Estimates for ideal, clean interfaces

| crystal | method | remark | work of separation [J/m²] |
|---|---|---|---|
| P6$_{3}$/mmc Nb$_{2}$AlC(0001) covered by P6/mmm NdGa$_{2}$(10$\bar{1}$1) | ML-predicted r2SCAN+rVV10 | - | 3.43 |
| Pm-3m Fe4N(100) on P6/mmm ScB2(11-20) | ML-predicted r2SCAN+rVV10 | - | 4.81 |
| R$\bar{3}$ Mo$_{3}$Te$_{4}$(10$\bar{1}$1) covered by Pnma Ni$_{2}$Si(100) | ML-predicted r2SCAN+rVV10 | - | 1.9 |
| Cmcm Pd$_{3}$Te$_{2}$(010) covered by Fd$\bar{3}$m LaPt$_{2}$(111) | ML-predicted r2SCAN+rVV10 | - | 2.63 |
| P$\bar{6}$2m SrP(10$\bar{1}$0) covered by Fd$\bar{3}$m ZnCr$_{2}$O$_{4}$(110) | ML-predicted r2SCAN+rVV10 | - | 2.03 |
| C2/m As$_{2}$Te$_{3}$(100) covered by P$\bar{6}$m2 NbN(10$\bar{1}$0) | ML-predicted r2SCAN+rVV10 | this method failed a lab check: work of separation | 0.27 |
| Fm$\bar{3}$m Al(110) covered by Fm$\bar{3}$m Co$_{2}$FeSi(110) | ML-predicted r2SCAN+rVV10 | - | 3.44 |
| Fm-3m Pt(111) on C2/m NbSb2(10-1) | ML-predicted r2SCAN+rVV10 | - | 2.39 |
| Pnma GeS(001) covered by Pm$\bar{3}$m YAg(110) | ML-predicted r2SCAN+rVV10 | this method failed a lab check: work of separation | 1.71 |
| Pm$\bar{3}$m CsBr(110) covered by P$\bar{3}$m1 MgCl$_{2}$(0001) | ML-predicted r2SCAN+rVV10 | - | 0.18 |
| R$\bar{3}$m RbLuO$_{2}$(10$\bar{1}$4) covered by R$\bar{3}$c NaNO$_{3}$(10$\bar{1}$4) | ML-predicted r2SCAN+rVV10 | - | 0.64 |
| F$\bar{4}$3m ZnS(110) covered by R$\bar{3}$m NaErS$_{2}$(10$\bar{1}$4) | ML-predicted r2SCAN+rVV10 | - | 0.66 |